## AuAl2(111)/single-layer ZrS3 contact
ML-r2SCAN+rVV10 with HSE06 band edges results
remark: this method failed a lab check
electron Schottky barrier: 0.18 eV

## Td-WTe2/single-layer WSi2N4 contact
ML-r2SCAN+rVV10 with HSE06 band edges results
remark: this method failed a lab check
electron Schottky barrier: 1.58 eV

## monolayer HfSe2 on Ir(111)
ML-r2SCAN+rVV10 with HSE06 band edges results
remark: this method failed a lab check
electron Schottky barrier: 0.43 eV

## monolayer PtTe2 on CoSi2(110)
ML-r2SCAN+rVV10 with HSE06 band edges results
remark: this method failed a lab check
electron Schottky barrier: 0.89 eV

## As(0001)/single-layer SnS contact
ML-r2SCAN+rVV10 with HSE06 band edges results
remark: this method failed a lab check
electron Schottky barrier: 1.24 eV

## Pt3Sn(111)/single-layer PtSe2 contact
ML-r2SCAN+rVV10 with HSE06 band edges results
remark: this method failed a lab check
electron Schottky barrier: 0.95 eV

## As(0001)/single-layer Bi2Te3 contact
ML-r2SCAN+rVV10 with HSE06 band edges results
remark: this method failed a lab check
electron Schottky barrier: -0.57 eV

## RhTe2/single-layer phosphorene contact
ML-r2SCAN+rVV10 with HSE06 band edges results
remark: this method failed a lab check
electron Schottky barrier: 1.08 eV

## Mo(110)/single-layer MoSe2 contact
ML-r2SCAN+rVV10 with HSE06 band edges results
remark: this method failed a lab check
electron Schottky barrier: 0.76 eV

## Pd(111)/single-layer α-In2Se3 (octahedral In down) contact
ML-r2SCAN+rVV10 with HSE06 band edges results
remark: this method failed a lab check
electron Schottky barrier: -0.20 eV

## As(01-12)/single-layer MoSi2N4 contact
ML-r2SCAN+rVV10 with HSE06 band edges results
remark: this method failed a lab check
electron Schottky barrier: 0.78 eV

## ZrC(100)/single-layer ZrNCl contact
ML-r2SCAN+rVV10 with HSE06 band edges results
remark: this method failed a lab check
electron Schottky barrier: 0.05 eV

## Td-WTe2/single-layer PtSe2 contact
ML-r2SCAN+rVV10 with HSE06 band edges results
remark: this method failed a lab check
electron Schottky barrier: 0.74 eV

## RhTe2/single-layer HfSe2 contact
ML-r2SCAN+rVV10 with HSE06 band edges results
remark: this method failed a lab check
electron Schottky barrier: 0.33 eV

## Rh(100)/single-layer Bi2Se3 contact
ML-r2SCAN+rVV10 with HSE06 band edges results
remark: this method failed a lab check
electron Schottky barrier: -0.53 eV

## Ag(111)/single-layer α-In2Se3 (octahedral In down) contact
ML-r2SCAN+rVV10 with HSE06 band edges results
remark: this method failed a lab check
electron Schottky barrier: -0.55 eV